Estimates, from a fitted model

Columns: ML-estimated formation enthalpy [eV/atom]; ML-estimated bulk modulus [gigapascals]
LiNdF4 = -4.04 78
SrY2Ge3O10 = -2.83 114
TbOF = -4.21 140
CeBiMn3F13 = -3.11 63
FeCl3H12O6 = -1.05 21.8
CaMgH4 = -0.43 48.3
K4CdBr6 = -1.80 14.6
V6Co2TeS6O35 = -1.82 55
HfMgN2 (Fm-3m) = -1.69 197
Cs2Li2Si2Se3S3 = -1.24 18.7
Br6N6 = 0.23 7.5
Ta1.5Nb0.5F0.94 = -1.20 186
LuFeC = -0.41 152
CuH4NCl2O8 = -0.45 20.0
Zn2.67Cr0.33O4 = -1.73 124
YCa2 = -0.01 25.3
CsMg = 0.05 6.1
MgMn3S4 = -1.19 68
KMn2 = 0.19 24.1
Cu2As2S7 = -0.14 26.7
GdPb = -0.70 55
ScO = -3.18 173
MnP6Se3O25 = -1.79 44.3
Sr0.23Ti0.77N = -1.66 188